Machine-learning estimates, not calculations

Si, O<sub>Si</sub>–S<sub>Si</sub> center | estimated HSE06 hybrid DFT | E<sub>bind</sub> (positive = bound) for (O<sub>Si</sub>-S<sub>Si</sub>)<sup>×</sup> from O<sub>Si</sub><sup>×</sup> + S<sub>Si</sub><sup>×</sup>: 2.82 eV
InGaZnO<sub>4</sub> (space group P2/m), B<sub>In</sub>–Ti<sub>Zn</sub> center, chemically ordered alloy | ML-predicted HSE06 hybrid DFT | E<sub>bind</sub> (positive = bound) for (B<sub>In</sub>-Ti<sub>Zn</sub>)<sup>••</sup> from B<sub>In</sub><sup>×</sup> + Ti<sub>Zn</sub><sup>••</sup>: 0.28 eV
alpha-SnO (space group P4/nmm), N on O's site next to interstitial Li | ML-HSE06 hybrid DFT | E<sub>bind</sub> (positive = bound) for (N<sub>O</sub>-Li<sub>i</sub>)<sup>×</sup> from N<sub>O</sub>′ + Li<sub>i</sub><sup>•</sup>: 0.45 eV
monoclinic ZrO<sub>2</sub> (space group P2<sub>1</sub>/c), W<sub>Zr</sub>–Y<sub>Zr</sub> center | estimated HSE06 hybrid DFT | E<sub>bind</sub> (positive = bound) for (W<sub>Zr</sub>-Y<sub>Zr</sub>)′′ from W<sub>Zr</sub>′ + Y<sub>Zr</sub>′: -0.12 eV
anatase (TiO<sub>2</sub>), C<sub>Ti</sub>–F<sub>O</sub> center | surrogate HSE06 hybrid DFT | E<sub>bind</sub> (positive = bound) for neutral pair from neutral constituents: 0.42 eV
zinc blende BN, Cl<sub>N</sub>–Ti<sub>B</sub> center | ML-predicted HSE06 hybrid DFT | E<sub>bind</sub> (positive = bound) for (Cl<sub>N</sub>-Ti<sub>B</sub>)<sup>•••</sup> from Cl<sub>N</sub><sup>••</sup> + Ti<sub>B</sub><sup>•</sup>: -1.34 eV
bromellite (BeO), Si<sub>Be</sub>–H<sub>i</sub> center | ML-estimated HSE06 hybrid DFT | E<sub>bind</sub> (positive = bound) for E<sub>F</sub> at midgap: 1.48 eV
c-boron monoarsenide, complex formed by a substitutional Hf impurity at the B site and a substitutional Zn impurity at the B site | surrogate HSE06 hybrid DFT | E<sub>bind</sub> (positive = bound) for (Hf<sub>B</sub>-Zn<sub>B</sub>)<sup>×</sup> from Hf<sub>B</sub><sup>•</sup> + Zn<sub>B</sub>′: 0.4 eV
alpha-quartz SiO<sub>2</sub> (space group P3<sub>2</sub>21), Ca<sub>Si</sub>–Ge<sub>Si</sub> center | ML-estimated HSE06 hybrid DFT | E<sub>bind</sub> (positive = bound) for (Ca<sub>Si</sub>-Ge<sub>Si</sub>)<sup>•</sup> from Ca<sub>Si</sub><sup>•</sup> + Ge<sub>Si</sub><sup>×</sup>: 0.39 eV
cubic diamond (C), Be<sub>C</sub>–Fe<sub>i</sub> center | ML-HSE06 hybrid DFT | E<sub>bind</sub> (positive = bound) for (Be<sub>C</sub>-Fe<sub>i</sub>)<sup>••</sup> from Be<sub>C</sub><sup>×</sup> + Fe<sub>i</sub><sup>••</sup>: 4.27 eV
zircon-type HfSiO<sub>4</sub>, Ni<sub>Si</sub>–Si<sub>Hf</sub> center | ML-HSE06 hybrid DFT | E<sub>bind</sub> (positive = bound) for (Ni<sub>Si</sub>-Si<sub>Hf</sub>)′′′ from Ni<sub>Si</sub>′′ + Si<sub>Hf</sub>′: 0.33 eV
zircon (ZrSiO<sub>4</sub>), Sn<sub>Zr</sub>–V<sub>O</sub> center | ML-estimated HSE06 hybrid DFT | E<sub>bind</sub> (positive = bound) for (Sn<sub>Zr</sub>-V<sub>O</sub>)′ from Sn<sub>Zr</sub>′ + V<sub>O</sub><sup>×</sup>: 1.54 eV
beta-Ga<sub>2</sub>O<sub>3</sub> (space group C2/m), Sc<sub>Ga</sub>–V<sub>Ga</sub> center | ML-predicted HSE06 hybrid DFT | E<sub>bind</sub> (positive = bound) for Fermi level at the host's own trapped hole's level: -0.61 eV
GaN, Hf<sub>Ga</sub>–Re<sub>Ga</sub> center | ML-HSE06 hybrid DFT | E<sub>bind</sub> (positive = bound) for (Hf<sub>Ga</sub>-Re<sub>Ga</sub>)<sup>••••</sup> from Hf<sub>Ga</sub><sup>•</sup> + Re<sub>Ga</sub><sup>•••</sup>: -1.37 eV
4H-SiC (space group P63mc), Si on C's site next to interstitial Cu | estimated HSE06 hybrid DFT | E<sub>bind</sub> (positive = bound) for (Si<sub>C</sub>-Cu<sub>i</sub>)<sup>••</sup> from Si<sub>C</sub><sup>•</sup> + Cu<sub>i</sub><sup>•</sup>: 0.2 eV
c-In<sub>2</sub>O<sub>3</sub>, P<sub>O</sub>–Zr<sub>In</sub> center | ML-predicted HSE06 hybrid DFT | E<sub>bind</sub> (positive = bound) for Fermi level at the host's own trapped hole's level: -1.54 eV